Ta (Im-3m), dilute Ru solute
functional: ML-r²SCAN
solution energy relative to the elemental solute: -1.34 eV

monoclinic Fe₃Bi₃Mo₂ (#4)
functional: ML-r²SCAN
orientation-averaged linear expansion coefficient α(300 K): 13.9 ×10⁻⁶ K⁻¹

LiZnGaSi3S3 (Pmc21)
functional: ML-HSE
estimated VBM–CBM gap: 1.26 eV

Na₂HgO₂(001)/AgAlSe₂(101) heterojunction
functional: ML-r2SCAN+rVV10 with HSE06 band edges
barrier height for holes going from the film to the substrate: 0.31 eV

orthorhombic Sc₃InSe₆ (#43)
functional: ML-HSE
estimated VBM–CBM gap: 1.60 eV

HfO₂ with a crystalline IrNi overlayer, with 4.5 O/nm² at the interface
functional: ML-r²SCAN
remark: a learned potential made the glass; this method failed a lab check
effective work function: 5.45 eV

ZrO₂ with a Pt₃Cu overlayer
functional: ML-r²SCAN
remark: a learned potential made the glass; this method failed a lab check
effective work function: 4.95 eV

P63/mmc Hf(0001) on P4/nmm PbBrF(001)
functional: ML-r2SCAN+rVV10 with HSE06 band edges
remark: this method failed a lab check
n-type Schottky barrier: 0.56 eV

Mg5Ga5Ag10Au6 (P-4m2)
functional: ML-GGA-PBEsol
estimated VBM–CBM gap: 0.00 eV

trigonal ordered MoAs₁.₅P₀.₅ (#156)
functional: ML-r²SCAN
bulk modulus: 135 GPa

tetragonal Gd₆Mn₃Zn₉Ni₄ (#115)
functional: ML-r²SCAN
bulk modulus: 80 GPa

tetragonal Nb₆Fe₄IrW(1 1 0) surface (#139)
functional: ML-r²SCAN
surface energy: 2.50 J/m²